Surrogate-model predictions

When Pd3B(001) (Pnma) deposited on NbGa3(112) (I4/mmm) is calculated with ML-estimated r²SCAN+rVV10, the work of separation is 3.01 J/m².
When OsSi(110) (P2_13) deposited on RuSi(110) (P2_13) is calculated with ML-estimated r²SCAN+rVV10, the work of separation is 5.62 J/m².
We ran ML-estimated r²SCAN+rVV10 on Fm-3m HfO2(111) on P21/m V2O5(001) and found that its work of separation is 0.53 J/m².
We ran ML-estimated r²SCAN+rVV10 on ZrB2(10-11) (P6/mmm) deposited on YH2(110) (Fm-3m) and found that its work of separation is 1.96 J/m².
When AlB2(0001) (P6/mmm) deposited on ThRh3(111) (Pm-3m) is calculated with ML-estimated r²SCAN+rVV10, the work of separation is 4.69 J/m².
When WSi2(101) (I4/mmm) deposited on GeTe(111) (Fm-3m) is calculated with ML-estimated r²SCAN+rVV10 (remark: this method failed a lab check: work of separation), the work of separation is 1.27 J/m².
When Ti5Se4(100) (I4/m) deposited on TaAs(001) (I4_1md) is calculated with ML-estimated r²SCAN+rVV10, the work of separation is 1.92 J/m².
We ran ML-estimated r²SCAN+rVV10 on I-42d ZnGeP2(110) on Fm-3m NaI(110) and found that its work of separation is 0.29 J/m².
We ran ML-estimated r²SCAN+rVV10 on Na(100) (Im-3m) deposited on HfN(100) (Fm-3m) and found that its work of separation is 0.59 J/m².
When PdSb2(111) (Pa-3) deposited on NbSe2(0001) (P6_3/mmc) is calculated with ML-estimated r²SCAN+rVV10, the work of separation is 1.21 J/m².
We ran ML-estimated r²SCAN+rVV10 on Ti5Te4(110) (I4/m) deposited on CaAg(001) (Cmcm) and found that its work of separation is 1.05 J/m².
When V2GaC(0001) (P6_3/mmc) deposited on ScAlN2(110) (Pmc2_1) [wurtzite (10-10)] is calculated with ML-estimated r²SCAN+rVV10 (remark: this method failed a lab check: work of separation), the work of separation is 2.78 J/m².
We ran ML-estimated r²SCAN+rVV10 on SrPd2(111) (Fd-3m) deposited on PbTiO3(110) (Pm-3m) (remark: this method failed a lab check: work of separation) and found that its work of separation is 1.56 J/m².
When C2/c Cu6Sn5(100) on P63mc Ru7B3(10-10) is calculated with ML-estimated r²SCAN+rVV10, the work of separation is 3.34 J/m².
We ran ML-estimated r²SCAN+rVV10 on BaS(100) (Fm-3m) deposited on Ba2PCl(10-14) (R-3m) and found that its work of separation is 0.91 J/m².
When TaSi2(0001) (P6_422) deposited on BaAgSb(0001) (P6_3/mmc) is calculated with ML-estimated r²SCAN+rVV10 (remark: this method failed a lab check: work of separation), the work of separation is 0.73 J/m².
When Th(111) (Fm-3m) deposited on YPt2(111) (Fd-3m) is calculated with ML-estimated r²SCAN+rVV10, the work of separation is 3.7 J/m².
We ran ML-estimated r²SCAN+rVV10 on PrPt2(110) (Fd-3m) deposited on CsBr(110) (Pm-3m) (remark: this method failed a lab check: work of separation) and found that its work of separation is 0.7 J/m².
We ran ML-estimated r²SCAN+rVV10 on Pnma Ru4Si3(001) on I4/mcm Fe2B(001) and found that its work of separation is 4.25 J/m².
When Co2MnSn(100) (Fm-3m) deposited on GaAs(100) (F-43m) is calculated with ML-estimated r²SCAN+rVV10 (remark: this method failed a lab check: work of separation), the work of separation is 3.06 J/m².
When Ca(001) bonded to TiSi2(111) (C49 structure) is calculated with ML-estimated r²SCAN+rVV10 (remark: this method has passed no lab check, and failed one on pairs that react), the work of separation is 2.01 J/m².
When Ta4AlC3(0001) (P6_3/mmc) deposited on InTe(100) (Fm-3m) is calculated with ML-estimated r²SCAN+rVV10, the work of separation is 2.34 J/m².
We ran ML-estimated r²SCAN+rVV10 on ZrGe(010) (Pnma) deposited on TiSe2(0001) (P-3m1) and found that its work of separation is 1.23 J/m².
We ran ML-estimated r²SCAN+rVV10 on NiSi(111) (Pnma) deposited on Be(10-10) (P6_3/mmc) and found that its work of separation is 3.3 J/m².
We ran ML-estimated r²SCAN+rVV10 on P-3m1 Ni2In3(01-11) on C2/m Nb6C5(021) and found that its work of separation is 2.39 J/m².
When NiSi(011) (Pnma) deposited on YOF(0001) (R-3m) is calculated with ML-estimated r²SCAN+rVV10 (remark: this method failed a lab check: work of separation), the work of separation is 0.57 J/m².
When TaB(001) (Cmcm) deposited on Hf2Ge(101) (I4/mcm) is calculated with ML-estimated r²SCAN+rVV10, the work of separation is 4.33 J/m².
When TiAlN2(110) (P4/mmm) [rock salt (100)] deposited on ErAs(100) (Fm-3m) is calculated with ML-estimated r²SCAN+rVV10, the work of separation is 1.61 J/m².
When PtSn(10-11) (P6_3/mmc) deposited on HfTe5(010) (Cmcm) is calculated with ML-estimated r²SCAN+rVV10, the work of separation is 1 J/m².
We ran ML-estimated r²SCAN+rVV10 on WTe2(001) (Pmn2_1) deposited on Cu3Al(001) (Pmmn) and found that its work of separation is 0.76 J/m².
When Pt(111) (Fm-3m) deposited on Ti2InN(0001) (P6_3/mmc) is calculated with ML-estimated r²SCAN+rVV10, the work of separation is 6.18 J/m².
When ZrH2(101) (I4/mmm) deposited on CsGeI3(11-20) (R3m) is calculated with ML-estimated r²SCAN+rVV10 (remark: this method failed a lab check: work of separation), the work of separation is 0.47 J/m².